KTa0.5Sb0.5O3/BaSn0.5Ge0.5O3 on KTaO3(001)
functional: an ML model of a dielectric-dependent hybrid + SOC
remark: this method failed a lab check
valence band step from BaSn0.5Ge0.5O3 to KTa0.5Sb0.5O3: -0.46 eV

Ca0.5Pb0.5SnO3/LaScO3 on SrHfO3(001)
functional: an ML model of a dielectric-dependent hybrid + SOC
remark: this method failed a lab check
valence band step from LaScO3 to Ca0.5Pb0.5SnO3: 0.64 eV

junction between Bi0.5Y0.5ScO3 and potassium niobate on KNbO3(001)
functional: an ML model of a dielectric-dependent hybrid + SOC
remark: this method failed a lab check
valence band step from KNbO3 to Y0.5Bi0.5ScO3: 0.76 eV

junction between SrTi0.25Hf0.75O3 and La0.5Bi0.5Al0.5Ga0.5O3 on PrScO3(001)
functional: an ML model of a dielectric-dependent hybrid + SOC
remark: this method failed a lab check
valence band step from La0.5Bi0.5Al0.5Ga0.5O3 to SrHf0.75Ti0.25O3: -0.61 eV

BiAl0.75Sc0.25O3/NaSbO3 on K0.5Ag0.5TaO3(001)
functional: an ML model of a dielectric-dependent hybrid + SOC
remark: this method failed a lab check
valence band step from NaSbO3 to BiAl0.75Sc0.25O3: 1.27 eV

junction between β-Al1.25In0.25Ga0.5O3 and β-Al1.25In0.5Ga0.25O3 on β-Ga2O3(001)
functional: an ML model of a dielectric-dependent hybrid + SOC
remark: this method failed a lab check
valence band step from β-Al1.25In0.5Ga0.25O3 to β-Al1.25In0.25Ga0.5O3: -0.12 eV

junction between strontium zirconate and Sr0.5Ba0.5TiO3 on Sr0.5Ca0.5HfO3(001)
functional: an ML model of a dielectric-dependent hybrid + SOC
remark: this method failed a lab check
valence band step from Ba0.5Sr0.5TiO3 to SrZrO3: -0.93 eV

BaHf0.25Ti0.75O3/SrSnO3 on NdScO3(001)
functional: an ML model of a dielectric-dependent hybrid + SOC
remark: this method failed a lab check
valence band step from SrSnO3 to BaHf0.25Ti0.75O3: 0.73 eV